Calculated results with some random noise added

compound; space group; case; functional; remark; result
β-Ga2O3; -; vacancy on the Ga site paired with an extra, interstitial H atom; approximate HSE06; "the host may rearrange around v_Ga–H_i(+1); v_Ga–H_i can rearrange into a lower defect"; +1/-1 charge-state transition energy above the VBM 1.81 eV
HfZrO4; Pc; Mg on Hf's site next to Sr on Hf's site, an ordered alloy; approximate HSE06; "the host may rearrange around Mg_Hf–Sr_Hf(+2); the host may rearrange around Mg_Hf(+1); a lower state of Mg_Hf(+1) may be missing; the host may rearrange around Sr_Hf(+1)"; stabilization energy of the pair in Mg_Hf(+1) + Sr_Hf(+1) → Mg_Hf–Sr_Hf(+2) 0.82 eV
bixbyite Y2O3; -; 1NN complex of interstitial H with the N-on-O substitution; approximate HSE06; -; +3/0 transition level relative to the CBM (downward) 4.3 eV
β-Si3N4; P63/m; Ge occupying one Si site immediately neighbouring a vacancy on the N sublattice; approximate HSE06; -; transition level above valence band (+1/0) 2.59 eV
alpha-Al2O3; -; Zr_Al substitutional defect directly beside the F_O substitutional defect; approximate HSE06; -; transition level above valence band (+1/0) 6.7 eV
monoclinic ZrO2; -; one Mg atom in place of a host Zr atom paired with a single N atom replacing O at nearest-neighbour distance; approximate HSE06; -; binding energy (positive if they attract) (between neutral defects) 2.63 eV
monoclinic HfO2; -; Lu on Hf's site next to N on O's site; approximate HSE06; "the host may rearrange around Lu_Hf–N_O(+5); Lu_Hf–N_O(+5) may not be converged; the host may rearrange around N_O(+6); N_O(+6) may not be converged"; binding energy (positive if they attract) (Fermi level at the host's own trapped hole's level) 0.87 eV
wurtzite AlN; -; nearest-neighbor pair of a vacant aluminum site and carbon replacing a nitrogen atom; approximate HSE06; C_N–v_Al can rearrange into a lower defect; energy of the -2/-3 transition above the valence band top 2.93 eV